ML estimates

According to ML-r²SCAN, caesium difluorophosphate (CsPO2F2) in Pnma has an electronic part of the relative permittivity at the r²SCAN level of 2.07.